Learned estimates of DFT results (not calculations):

Crystal	Symmetry	System	Method	Remark	Result
LaY7Ge4	Pmn21	-	ML-r2SCAN	-	predicted band-gap energy 0.00 eV
BiYO3/BiGaO3 on PrScO3(001)	-	-	an ML model of a dielectric-dependent hybrid + SOC	this method failed a lab check	conduction band lineup (BiGaO3 measured from BiYO3) -0.77 eV
Ga7H6N4Zn	C2/c	-	ML-r2SCAN+rVV10	-	hole effective mass 1.98 m₀
orthorhombic perovskite yttrium indate	-	-	ML-r2SCAN	-	direction-averaged coefficient of linear thermal expansion (CLTE) at 300 K 8.7 10⁻⁶/K
Y2MnS4	Fd-3m	at 300 K	ML-r2SCAN	-	phonon thermal conductivity of the isotopically pure crystal 7.3 W m⁻¹ K⁻¹
zinc hexafluoroantimonate	P-1	Zn hopping between interstitial positions, ion charge: 2, path: the easiest	ML-r2SCAN+rVV10 on a learned potential's paths	-	E_mig 1.30 eV
In0.3125Al0.1875Ga0.5Sb/aluminum antimonide heterostructure grown on GaSb(001)	-	-	ML-HSE06 + SOC	this method failed a lab check	valence band lineup (In0.3125Al0.1875Ga0.5Sb measured from AlSb) 0.47 eV
C8H6N2O5W	P-1	N and W on each other's sites, charge: 0	ML-r2SCAN	-	total energy change on exchanging the positions of two nearby atoms 4.40 eV
Li3CoFeTe4	Cm	-	ML-r2SCAN	-	ΔE_f -0.57 eV/atom
BiRhS	P213	-	ML-r2SCAN	without LO-TO splitting	highest-frequency Γ mode without LO–TO splitting 312 cm⁻¹
AlThSbO6	P63cm	-	ML-r2SCAN	-	ΔE_f -2.87 eV/atom
ordered Ga0.5Al0.5P	P-4m2	point defect C_P, in the growth that favours it most	ML-r2SCAN with HSE06 band edges	further charges may be stable	E_form (E_F at midgap) 1.23 eV
SiTaOxNy glass (Si:Ta = 76:24, O:N = 60:40)	-	-	an ML model of a learned potential	-	density 4.05 g/cc
MgBe2(PO4)2	Pm	-	ML-r2SCAN	-	m_e* 0.55 m₀
Mg8SnGe7As12P4	P1	(1-21) surface, from the bulk band edges	ML-HSE06	-	E_vac − E_VBM 5.47 eV
AgSc5S8	P21/m	-	ML-r2SCAN and r2SCAN+rVV10	-	static dielectric constant 18.5